1L MoTe2 with a LaO1.29N0.14 overlayer; ML-r2SCAN with hybrid band edges (remark: a learned potential made the glass; this method failed a lab check); electron barrier: 2.65 eV